Estimated by a model fitted to DFT

| Formula | Functional | Remark | Work of separation [J/m²] |
|---|---|---|---|
| body-centered cubic W(100)/tetragonal Ba4Sb2O(001) | ML-estimated r2SCAN+rVV10 | this method failed a lab check: work of separation | 1.6 |
| hexagonal Cr2AlC(0001)/rhombohedral CdCl2(0001) | ML-estimated r2SCAN+rVV10 | this method failed a lab check: work of separation | 0.7 |
| cubic TmAu(100)/rhombohedral MgCN2(01-12) | ML-estimated r2SCAN+rVV10 | this method failed a lab check: work of separation | 1.1 |
| Fd-3m LaRh2(110) on Fm-3m Mg2Sn(110) | ML-estimated r2SCAN+rVV10 | this method failed a lab check: work of separation | 2.4 |